Machine-learning estimates, not calculations

Task: estimate the surrogate DFT-HSE06 result for an interstitial Mn atom adjacent to the O vacancy in polar orthorhombic HfO2 (Pca2_1) (remark: shallow levels aren't counted).
Answer: (5+/4+) CTL above the VBM 1.79 eV